Machine-learning estimates for known or invented materials (not calculations)

[ML-DFT-r2SCAN] LaNiRhAl5 (space group Imm2): imaginary part of the interband dielectric function at 0.75 eV = 41.6
[ML-DFT-r2SCAN] tetragonal Sc3CuO (scandium copper oxide) (space group I4/mcm, no. 140): imaginary part of the interband dielectric function at 2 eV = 15.0
[ML-r²SCAN+rVV10] monoclinic La4PbBiSe2 (lanthanum lead bismuth selenide) (space group P2/m, no. 10): σ_abs/V for a small spherical nanoparticle in water at λ = 400–700 nm = 13.7 μm²/μm³
[ML-DFT-r2SCAN] Y3Ni8Ga (space group R3m): 33 component of the elastic stiffness tensor in Voigt notation = 215 GPa
[ML-DFT-r2SCAN] monoclinic NdNi2B2 (neodymium nickel boride) (space group C2/c, no. 15): 12 component of the elastic stiffness tensor in Voigt notation = 112 GPa
[ML-r²SCAN+rVV10] monoclinic Na5CdInRuCl12 (space group C2/c, no. 15): vibrational free energy at 100 K = 24.7 meV atom⁻¹
[ML-DFT-HSE06] monoclinic Sc(SO4)Br (space group C2/c, no. 15): birefringence = 0.126
[ML-DFT-r2SCAN] tetragonal Hf2RuIn intermetallic (space group P4/mmm, no. 123): vm = 2.47 km s⁻¹